Estimated by a model fitted to DFT

orthorhombic CrB (021)/cubic TmAu (100) junction; ML-r2SCAN+rVV10; separation work: 4.2 J m⁻²
monoclinic Al$_{2}$O$_{3}$ (100)/orthorhombic FeSe$_{2}$ (101) junction; ML-r2SCAN+rVV10; separation work: 0.4 J m⁻²
CuAl2-structured Ta$_{2}$B (101)–Ru (0001) interface; ML-r2SCAN+rVV10 (remark: this method has passed no lab check, and failed one on pairs that react); ideal work of separation (W$_{sep}$): 5.3 J m⁻²
orthorhombic Ir$_{2}$Si (010)/tetragonal Pd$_{4}$Se (100) junction; ML-r2SCAN+rVV10; separation work: 3.8 J m⁻²
body-centered cubic Na (110)/tetragonal Ca$_{4}$Sb$_{2}$O (001) junction; ML-r2SCAN+rVV10 (remark: this method failed a lab check: work of separation); separation work: 0.4 J m⁻²
Pm-3m NdHg(100) on Fm-3m YB12(100); ML-r2SCAN+rVV10; separation work: 3.3 J m⁻²
Co2Si-type Ni$_{2}$Ge (100)/hexagonal YSi$_{2}$ (11$\bar{2}$0) junction; ML-r2SCAN+rVV10; separation work: 2.9 J m⁻²
tetragonal CaO$_{2}$ (001)/M-GdNbO$_{4}$ (010) junction; ML-r2SCAN+rVV10; separation work: 0.6 J m⁻²
cubic ThN (100)/orthorhombic ZrGe$_{2}$ (010) junction; ML-r2SCAN+rVV10; separation work: 3.2 J m⁻²
Fd-3m YIr2(110) on P6/mmm TaB2(10-12); ML-r2SCAN+rVV10; separation work: 4.3 J m⁻²
body-centered cubic Li (110)/antifluorite Rh$_{2}$P (100) junction; ML-r2SCAN+rVV10; separation work: 3.1 J m⁻²
cubic GaAs (111)B/orthorhombic Ag$_{3}$PSe$_{4}$ (010) junction; ML-r2SCAN+rVV10; separation work: 0.6 J m⁻²
orthorhombic V$_{3}$B$_{4}$ (001)/trigonal Ag$_{2}$BaS$_{2}$ (10$\bar{1}$1) junction; ML-r2SCAN+rVV10 (remark: this method failed a lab check: work of separation); separation work: 1.6 J m⁻²
cubic perovskite RbGeI$_{3}$ (100)/cubic CdS (100) junction; ML-r2SCAN+rVV10; separation work: 0.4 J m⁻²
tetragonal Ti$_{2}$N (110)/orthorhombic Na$_{2}$PtO$_{2}$ (011) junction; ML-r2SCAN+rVV10 (remark: this method failed a lab check: work of separation); separation work: 1.6 J m⁻²
tetragonal ThOTe (001)/hexagonal MoSe$_{2}$ (0001) junction; ML-r2SCAN+rVV10; separation work: 0.3 J m⁻²
tetragonal TiAl (110)/cubic AlP (100) junction; ML-r2SCAN+rVV10 (remark: this method failed a lab check: work of separation); separation work: 2.4 J m⁻²
rhombohedral PdCoO$_{2}$ (01$\bar{1}$2)/hexagonal Zr (0001) junction; ML-r2SCAN+rVV10; separation work: 4.4 J m⁻²
R-3m Bi(01-12) on P213 RhSi(100); ML-r2SCAN+rVV10; separation work: 1.5 J m⁻²
Im-3m Li(100) on P-3m1 CaZn2P2(0001); ML-r2SCAN+rVV10 (remark: this method failed a lab check: work of separation); separation work: 1.4 J m⁻²
B-terminated aluminium diboride-structured ScB$_{2}$ (0001)–Fe (110) interface; ML-r2SCAN+rVV10 (remark: this method has passed no lab check, and failed one on pairs that react); ideal work of separation (W$_{sep}$): 5.5 J m⁻²
Ni(111) on MoB2(01−12) (rhombohedral MoB2 structure); ML-r2SCAN+rVV10 (remark: this method has passed no lab check, and failed one on pairs that react); ideal work of separation (W$_{sep}$): 3.9 J m⁻²
La(001) on VC(110) (rock salt structure); ML-r2SCAN+rVV10 (remark: this method has passed no lab check, and failed one on pairs that react); ideal work of separation (W$_{sep}$): 3.6 J m⁻²
R-3m PdCoO2(0001) on P63mc CdBr2(0001) [4H polytype]; ML-r2SCAN+rVV10 (remark: this method failed a lab check: work of separation); separation work: 1.2 J m⁻²
δ-MoN-structured MoN (10$\bar{1}$1)–Fe (110) interface; ML-r2SCAN+rVV10 (remark: this method has passed no lab check, and failed one on pairs that react); ideal work of separation (W$_{sep}$): 4 J m⁻²
tetragonal Sn (110)/hexagonal Ta$_{4}$AlC$_{3}$ (0001) junction; ML-r2SCAN+rVV10; separation work: 3.1 J m⁻²
I-4 Ni3P(101) on I-42d CuInS2(110); ML-r2SCAN+rVV10 (remark: this method failed a lab check: work of separation); separation work: 1.5 J m⁻²
Fm-3m Pd(111) on Pnma Co2Si(100); ML-r2SCAN+rVV10; separation work: 4.2 J m⁻²
cubic LuMg (100)/PuBr3-type DyCl$_{3}$ (001) junction; ML-r2SCAN+rVV10 (remark: this method failed a lab check: work of separation); separation work: 1.5 J m⁻²
hexagonal TaSi$_{2}$ (10$\bar{1}$0)/rhombohedral Y$_{2}$C (10$\bar{1}$4) junction; ML-r2SCAN+rVV10; separation work: 2.9 J m⁻²
Ni(111) on HfSiO4(101) (zircon structure); ML-r2SCAN+rVV10 (remark: this method failed a lab check: a work of adhesion's change between two substrates); ideal work of separation (W$_{sep}$): 1.5 J m⁻²
hexagonal MgB$_{2}$ (10$\bar{1}$1)/hexagonal SrCuAs (10$\bar{1}$2) junction; ML-r2SCAN+rVV10 (remark: this method failed a lab check: work of separation); separation work: 1.5 J m⁻²